Estimates, from a fitted model

Columns: ML-estimated band gap [eV]; ML-estimated bulk modulus [GPa]; ML-estimated formation enthalpy [eV atom⁻¹]; ML-estimated room-temperature thermal conductivity [W/(cm K)]
Fe2O7Ru2 | 0.78, 240, -1.37, 0.102
Cs3Hf2P5Se18 | 1.92, 16, -0.74, 0.0066
EuP2S8Tl4 | 2.14, 24, -0.73, 0.0052
GeHoRbS4 | 3.12, 27, -1.47, 0.0123
HgSe0.33S0.67 | 0.67, 56, -0.23, 0.0076
As2Se2.76S0.24 | 1.84, 18, -0.16, 0.0103
Ga1.8Al0.2Se2O7 | 4.72, 38, -1.56, 0.0217
NiAgS3 | 0.64, 72, -0.29, 0.0253
B3Co3As4 | 0.53, 160, -0.18, 0.129
Ga0.06Al0.94YO2 | 2.12, 120, -3.10, 0.053
Br2Mo2O | 1.82, 28, -1.01, 0.0251
GeHgS4Sr | 3.01, 41, -0.99, 0.0076
Pb0.9Ca0.1HfO3 | 3.69, 130, -2.80, 0.0180
ZrTl1.98Rb0.02PbSe4 | 0.95, 37, -0.84, 0.0052
Pr6Si0.8Ge1.2S7O6 | 2.89, 90, -2.71, 0.0145
H5P2S8Tl | 3.05, 13, -0.30, 0.0097